Formula; Symmetry; System; Theory; Result
Er5Pt3; P63/mcm, No. 193; (10-10) surface; ML-DFT-r2SCAN; specific surface energy 1.15 J/m^2
Y4Pt2Ga3; Pnma; -; ML-DFT-r2SCAN; ΔH_f -1.04 eV atom⁻¹